* monoclinic V2Rb2Cs2O7 [C2/m]: ML-r2SCAN meta-GGA bulk modulus 30 GPa